Estimates, from a fitted model

Columns: ML-estimated highest zone-center phonon frequency [cm-1]; ML-estimated volume per atom [Å³ per atom]; ML-estimated formation enthalpy [eV atom⁻¹]; ML-estimated melting point [K]
Br2OSn2 is 572 27.3 -1.08 668
Sr8LaRu2ClO13 is 685 15.80 -2.73 1875
CrO6Y2 is 896 12.66 -3.00 1758
In2Cu2.95Nb0.1Se0.62S1.32 is 309 18.38 -0.35 1024
As2S6Zn is 447 23.4 -0.27 719
Lu4O12Pt3 is 686 11.52 -2.40 2065
CeMn7O12 is 642 10.48 -2.28 1762
Er2NiTe2S2O14 is 1160 13.18 -2.05 1225
B2Li6MgO7 is 1393 8.95 -2.55 1298
Fe2O8W3 is 778 11.21 -1.85 1667
Cl24Cs3LaRu3Zn3 is 395 27.5 -1.43 643
K3TeS3Cl is 400 30.2 -1.17 744
IrPb2 is 132 22.6 0.01 1010
CGe9N14Sr is 1301 13.52 -0.26 1500
CrF2O2P is 1042 13.58 -2.55 989
Li9O12STi3V is 830 10.59 -2.67 1395
Cl8K6Tb is 210 31.1 -2.33 1006
IrO6Pr2Zn is 651 12.38 -2.51 1765
FeI5N2Se2Te is 788 33.8 0.02 493
Co4Nb2S9 is 427 16.99 -0.80 1328
Ca3Mn2Mo3O12 is 797 12.65 -2.52 1526
O4SeSm2 is 719 15.79 -2.91 1744
NiO4Y2 is 717 12.10 -3.10 2236
Cl6Cs2GaLi is 340 27.6 -2.01 722